Surrogate-model predictions

surrogate r2SCAN+rVV10 predicts that Mo(110) on SrMoO<sub>3</sub>(110) (remark: this method has passed no lab check, and failed one on pairs that react) has a work of separation of 2.9 J/m².